ML-r2SCAN with HSE06's shift gives amorphous Si76Ta24 oxynitride with 67% N (remark: a learned potential made the glass; this method failed a lab check) a predicted Tauc band gap of 3.5 eV. ML-r2SCAN with HSE06's shift predicts that glassy Hf0.55La0.2Si0.16Sc0.09O1.855 (remark: a learned potential made the glass; this method failed a lab check) has a predicted Tauc band gap of 5.7 eV. ML-r2SCAN with HSE06's shift predicts that amorphous Ge57Te32S11 (remark: a learned potential made the glass; this method failed a lab check) has a predicted Tauc band gap of 0.4 eV. ML-r2SCAN with HSE06's shift gives amorphous Mg38Ca36Al26 oxynitride with 74% N (remark: a learned potential made the glass; this method failed a lab check) a predicted Tauc band gap of 3.0 eV. ML-r2SCAN with HSE06's shift gives glassy Hf0.47Al0.25Si0.2Bi0.08O1.835 (remark: a learned potential made the glass; this method failed a lab check) a predicted Tauc band gap of 4.9 eV. ML-r2SCAN with HSE06's shift predicts that amorphous Ta44Pb40B16 oxide (remark: a learned potential made the glass; this method failed a lab check) has a predicted Tauc band gap of 4.1 eV. ML-r2SCAN with HSE06's shift predicts that glassy Al0.68Hf0.14Zr0.11Nb0.07O1.695 (remark: a learned potential made the glass; this method failed a lab check) has a predicted Tauc band gap of 4.6 eV. ML-r2SCAN with HSE06's shift predicts that amorphous As41Al30Sn29 oxide (remark: a learned potential made the glass; this method failed a lab check) has a predicted Tauc band gap of 3.6 eV. ML-r2SCAN with HSE06's shift gives glassy Hf0.77Si0.23OxNy (N/(N+O) = 0.69) (remark: a learned potential made the glass; this method failed a lab check) a predicted Tauc band gap of 3.2 eV. ML-r2SCAN with HSE06's shift predicts that glassy As5Ge38Sb22Te35 (remark: a learned potential made the glass; this method failed a lab check) has a predicted Tauc band gap of 0.3 eV. ML-r2SCAN with HSE06's shift predicts that amorphous Hf59Si22La19 oxide (remark: a learned potential made the glass; this method failed a lab check) has a predicted Tauc band gap of 5.8 eV. ML-r2SCAN with HSE06's shift gives glassy Al0.95Sr0.05OxNy (N/(N+O) = 0.09) (remark: a learned potential made the glass; this method failed a lab check) a predicted Tauc band gap of 5.1 eV. ML-r2SCAN with HSE06's shift predicts that glassy Si0.87Al0.07Ca0.06OxNy (N/(N+O) = 0.43) (remark: a learned potential made the glass; this method failed a lab check) has a predicted Tauc band gap of 5.3 eV. ML-r2SCAN with HSE06's shift gives glassy Sc0.7Ba0.2Si0.1O1.45 (remark: a learned potential made the glass; this method failed a lab check) a predicted Tauc band gap of 5.4 eV. ML-r2SCAN with HSE06's shift predicts that glassy In16Sb25Se59 (remark: a learned potential made the glass; this method failed a lab check) has a predicted Tauc band gap of 1.3 eV. ML-r2SCAN with HSE06's shift gives glassy Si0.71Ca0.18Ge0.11O1.82 (remark: a learned potential made the glass; this method failed a lab check) a predicted Tauc band gap of 6.0 eV.